The ML-estimated band gap shown by Na<sub>2</sub>B<sub>2</sub>SiS<sub>6</sub> is 4.27 eV. The ML-estimated ionization energy shown by Ag<sub>0.19</sub>Pb<sub>0.81</sub>Se is 4.76 electron-volts.